None of the values below was calculated or measured; each is a machine-learned estimate of what the named method would yield. Some random noise has been added.

ML-predicted r2SCAN puts the segregation energy for an extra Cu atom between lattice sites at the buried interface of NbAl3-covered Si(001) (remark: an idealized interface) at -0.93 eV.
We report the ML-predicted r2SCAN segregation energy per atom (most stable interface position minus a position inside the semiconductor) for the IrGe/Ge(110) interface with an interstitial Ru atom (remark: an idealized interface) as -2.47 eV.
ML-predicted r2SCAN predicts the interface segregation energy for one Cl atom in an interstitial position at the Re/Ge(001) interface (remark: an idealized interface) to be -3.1 eV.
The entry for an extra Li atom between lattice sites at the interface between K and Si(001) (remark: an idealized interface) records the ML-predicted r2SCAN segregation energy (dopant energy at the best interface site minus that inside the semiconductor) as about 0.0 eV.
Our ML-predicted r2SCAN estimate of the segregation energy (dopant energy at the best interface site minus that inside the semiconductor) for substitutional S on the Ge site in the interfacial region of Ru/Ge(001) (remark: an idealized interface) is -2.4 eV.
The short answer is that the ML-predicted r2SCAN interface segregation energy (lowest-energy interface site minus semiconductor bulk site) for an interface between Nb3Pt and Si(001) containing interstitial S (remark: an idealized interface) is -2.6 eV.
The ML-predicted r2SCAN result for the segregation energy (minimum dopant energy over interface sites minus its energy within the semiconductor) of a substitutional Te atom sitting between the ScGe (CrB type) film and the Si(001) surface (remark: an idealized interface) is -3.1 eV.
